Approximate values from a learned model for materials that may not exist:

[ML-r2SCAN+rVV10] Cs6H2AtF3 (space group C2/m, #12): hole mass = 6.5 m_e
[ML-r2SCAN+rVV10] SnSb2MoO5F10 (space group P21/c, #14): estimated band gap = 3.52 eV
[ML-r2SCAN+rVV10] Ti3C2Cl2/monolayer SnSe2 junction: unrelaxed work of separation = 0.23 J/m²
[ML-r2SCAN with HSE06 band edges] Mg2SeS (space group R3m), S on Mg's site (remark: further charges may be stable): transition level above valence band (+1/0) = 0.99 eV
[ML-DFT-r2SCAN] K2CuSi4O10 (space group P21/m, #11): electronic permittivity by r2SCAN = 2.52
[ML-r2SCAN with HSE06 band edges] Sc3CoC4/3C-SiC (110) (remark: this method failed a lab check): electron barrier = 0.48 eV
[ML-r2SCAN+U] Ba6FeMg2O12 (space group C2/m): estimated band gap = 0.04 eV
[ML-r2SCAN+rVV10] (K2O)0.307(SnO2)0.418(WO3)0.275 glass (remark: a learned potential made the glass): density = 4.90 g/cm³
[ML-DFT-r2SCAN] Na2GdSbS4 (space group P21/m, #11) (remark: without LO-TO splitting): highest zone-center phonon = 291 cm⁻¹
[ML-DFT-r2SCAN] (La2O3)0.53(Al2O3)0.47 glass (remark: a learned potential made the glass): estimated gap with tail states = 4.03 eV
[ML-DFT-HSE06] Mg2HgSe3 (space group Cc), Mg on Se's site (remark: further charges may be stable): transition level above valence band (0/-1) = 2.24 eV
[ML-DFT-r2SCAN] amorphous Ni75K19Hf6 (remark: a learned potential made the glass): density = 6.65 g/cm³
[ML-r2SCAN+rVV10] NaPrW2O8(112) surface (space group I-4, #82): surface energy = 0.87 J/m²
[ML-DFT-r2SCAN] Sr18In7Sn8Pd3 (space group P4/mmm, #123): bulk modulus = 34.7 GPa
[ML-DFT-r2SCAN] RbIO4 (rubidium periodate) (space group Pnma, #62): static dielectric constant = 5.82
[ML-r2SCAN+U and HSE06] ScNi(SO4)(OH)3 (space group Pnma, #62): electronic permittivity = 2.86
[ML-r2SCAN, quasi-harmonic to first order] Ba3Al4O9 (space group P-1, #2): mean linear thermal expansion at 300 K by r2SCAN = 6.7 10⁻⁶/K
[ML-DFT-HSE06] Nb2SiTe4 (space group P21/c, #14), hydrogen at an interstitial site (H_i) (remark: further charges may be stable): transition level above valence band (+1/0) = 0.16 eV
[ML-HSE06, on the structure from r2SCAN+U] NiPtTa2O8 (space group C2/c, #15): electronic permittivity = 5.45
[ML-DFT-r2SCAN] Be2Y3C5(100) surface (space group Cmmm, #65): surface energy = 1.67 J/m²
[ML-r2SCAN+rVV10] amorphous Mn38S33Te29 (remark: a learned potential made the glass): formation energy = -0.37 eV/atom
[an ML model of a dielectric-dependent hybrid with spin–orbit coupling] PbSnO3–AgTaO3 heterointerface on La0.5Y0.5ScO3(001) (remark: this method failed a lab check): hole barrier from the first layer into the second = -0.06 eV
[ML-DFT-r2SCAN] amorphous SiO2/HfO2 gate stack with 75% Nd–25% Sm oxide dipole layer (remark: a learned potential made the glass; this method failed a lab check; the HfO2 is largely crystalline): threshold shift = -0.562 V
[ML-DFT-r2SCAN] YCo10Al2 (space group Immm, #71): bulk modulus = 156 GPa
[ML-r2SCAN+rVV10 with HSE06 band edges] cubic CaO (100)/cubic Ge (110): valence offset (film less substrate) = -2.74 eV
[ML-DFT-r2SCAN] Fe66Co22Zr12 glass (at.%) (remark: a learned potential made the glass): density = 7.75 g/cm³
[ML-DFT-r2SCAN] In3Pd5RuPt12Rh (space group P1, #1): estimated band gap = 0.00 eV
[ML-HSE06 with spin–orbit coupling] In0.25Ga0.75As0.75Sb0.25/In0.5Al0.5As on AlAs0.4375Sb0.5625(001) (remark: this method failed a lab check): electron barrier from the first layer into the second = 0.37 eV
[ML-DFT-r2SCAN] amorphous Co70W16Zr14 (remark: a learned potential made the glass): formation energy = 0.11 eV/atom
[ML-HSE06 with spin–orbit coupling] InGaP (In fraction 0.875)–ZnSSe (Se fraction 0.9375) heterointerface on InAs0.9375P0.0625(001) (remark: this method failed a lab check): hole barrier from the first layer into the second = 0.26 eV
[ML-r2SCAN with HSE06 band edges] Y5Sn3/CdS (0001) (remark: this method failed a lab check): electron barrier = -0.38 eV
[ML-r2SCAN+rVV10] amorphous As70Zn19Mg11 oxide (remark: a learned potential made the glass): density = 4.32 g/cm³